| crystal | symmetry | theory | result |
|---|---|---|---|
| Ti3C2Bi | P63/mmc | ML-DFT-HSE06 | formation enthalpy -0.7 eV per atom |
| Sc4Sn2PdZr | P4/m | ML-DFT-r2SCAN | Drude plasma frequency 2.4 eV |